ML estimates

We ran ML-r²SCAN on Fe69Zr15Nb16 glass (remark: a learned potential made the glass; the modulus is about 15% above a fully relaxed glass's) and found that its modulus of elasticity is 119 GPa. We ran ML-r2SCAN+U+rVV10 on the (100) surface of Ba2MnF7 (Immm) and found that its valence band maximum below the vacuum level is 6.73 eV. We ran ML-r2SCAN+rVV10 with HSE06 band edges on Pm-3m CsAu(110) deposited on P-4m2 Ga2AsP(001) [zincblende (100)], coincidence cell 4 and found that its valence band offset Ev(CsAu) − Ev(Ga2AsP) is -0.31 eV. We ran ML-r²SCAN on the (101) surface of Rb2CoF4 (I4/mmm) (from the bulk band edges) and found that its valence band maximum below the vacuum level is 4.25 eV. When P42/mnm V8N(100) on top of I4/mcm Fe2B(101) is calculated with ML-r2SCAN+rVV10 (remark: this method failed a lab check), the work of separation is 5.38 J/m^2. We ran ML-r²SCAN on a Ti3Pt5/GaAs(110) Schottky junction and found that its specific interface energy γi is 0.92 J/m^2. We ran ML-r2SCAN+rVV10 on a monoclinic Cd5Sb5I3(0 0 1) slab (C2/m, no. 12) and found that its surface energy per unit area is 0.29 J/m^2. We ran ML-r²SCAN on SnTcBr6 (R-3) and found that its hole effective mass mh* is 1.97 m₀. We ran ML-r²SCAN on amorphous SiO2/HfO2 with an oxide layer of 75% Sc and 25% Ca (remark: a learned potential made the glass; this method failed a lab check; the HfO2 is largely crystalline) and found that its ΔVt is -0.333 V. We ran an ML model of a learned potential on amorphous 73SiO2–27TiO2 (mol%) and found that its ρ is 2.48 g/cm³. When an orthorhombic AlInSr2O5(0 1 0) slab (Pbcm, no. 57) is calculated with ML-r2SCAN+rVV10, the valence band maximum below the vacuum level is 4.63 eV. When K2Pt(TeO3)Cl2 (P-1) is calculated with ML-HSE, the predicted energy band gap is 3.27 eV. We ran ML-GGA-PBEsol on the (110) surface of Y2BC2 (I4/mmm) and found that its WF is 2.74 eV. We ran ML-r²SCAN on monoclinic InAlRa2F10 (Cm, no. 8) and found that its static dielectric constant ε0 is 9.6. When Ir(001) in contact with ZnGa2O4(001) is calculated with ML-r2SCAN+rVV10 (remark: this method failed a lab check), the work of separation is 1.59 J/m^2. When the junction between Zn0.625Mg0.375S0.9375Te0.0625 and AlSb0.375P0.625 on GaAs(001) is calculated with ML-HSE06+SOC (remark: this method failed a lab check), the valence band offset Ev(Zn0.625Mg0.375S0.9375Te0.0625) − Ev(AlP0.625Sb0.375) is -1.45 eV.